Values estimated by a neural network for materials that may not exist:

ML-r2SCAN+rVV10 shifted to the HSE06 gap gives Ga2Y2SeS3 (P3m1) a birefringence at long wavelengths of 0.06.
ML-r2SCAN shifted to the HSE06 gap gives YSbCl2F4 (P-1) a birefringence at long wavelengths of 0.14.